Estimates from a network trained on simulations for known or invented materials.

Formula  Space group  Functional  Elastic constant (C11) [GPa]
O18H12CoN2S2  P21/c  ML-r2SCAN+rVV10  51
K2BaAu4  P42/mbc  ML-DFT-r2SCAN  41
Y3Rh7Cu2  R-3m  ML-DFT-r2SCAN  262
Rb2Ba2Mn3TeO12  P-3m1  ML-r2SCAN+U  107
NaBe4As3  R-3m  ML-DFT-r2SCAN  169
GeH4  I41/amd  ML-DFT-r2SCAN  15
BaMgIr2Zn  P-1  ML-DFT-r2SCAN  129
Ag5InGa2  Immm  ML-DFT-r2SCAN  109
Ca2Pt3GaY4  P-4m2  ML-DFT-r2SCAN  98
C10H11SbO4  P-1  ML-r2SCAN+rVV10  23
Li5NBr2  Immm  ML-DFT-r2SCAN  58
Cr3AsC  I4/mcm  ML-DFT-r2SCAN  268
TiMo2H2Br9Cl4  Fmmm  ML-r2SCAN+U  32
Y2Co2NiAgAs4  P1  ML-DFT-r2SCAN  176
Er6RuBi2  P-62m  ML-r2SCAN+rVV10  109
PtAuGa2  P-3m1  ML-DFT-r2SCAN  134
Sr7Ca7ZnCdIr4O24  P-1  ML-DFT-r2SCAN  204
V3CrCu2P4Pd6  P-4  ML-DFT-r2SCAN  222
SrPt3Sn2  P6/mmm  ML-DFT-r2SCAN  159
CsRb2Ho(PO4)2  P-3m1  ML-DFT-r2SCAN  117
Pu2ZrAl2Cu5  Pmmm  ML-DFT-r2SCAN  157
Mg2CuAg  P4/mmm  ML-DFT-r2SCAN  101
Sc3Rh2In  P4/mmm  ML-DFT-r2SCAN  182
ScMoInGe  Pmmm  ML-DFT-r2SCAN  169